Surrogate-model predictions for real and hypothetical materials (not first-principles results)

Calculations on Rh on Cd's site in Mg2Cd3S5 (space group I-4m2) with ML-r²SCAN+rVV10, against HSE06's band edges yield a trap depth of the deepest defect level, relative to the nearest band edge of 1.06 eV.
Calculations on In3SrAs2 (space group Immm) with ML-DFT (r2SCAN) yield a solar energy absorption of an opaque layer of 45.8 %.
Calculations on Zn3RuHf2 (space group R-3m) with ML-DFT (r2SCAN) yield a B/G ratio of 2.11.
Calculations on Sr2CrP3 (space group P-1) (at 300 K) with ML-DFT (r2SCAN) yield a lattice thermal conductivity at a grain size of 100 nm of 1.99 W/(m·K).
With ML-r²SCAN+rVV10, we obtain for RbZrNpCuP2Se9 (space group Cmcm) a DFT+SOC formation energy of -0.89 eV/atom.
With ML-DFT (r2SCAN), we obtain for Fe2Al2Nb3Ta9 (space group P4) an atomization energy per atom of 6.79 eV/atom.
Calculations on Mg2GeTeO6 (space group P31m) with ML-DFT (r2SCAN) yield a hole-polaron binding energy E_b of 321 meV.
With ML-DFT (r2SCAN), we obtain for Zn7In6 (space group R-3m) a ⟨ε_2^inter⟩ (800–2500 nm) of 95.7.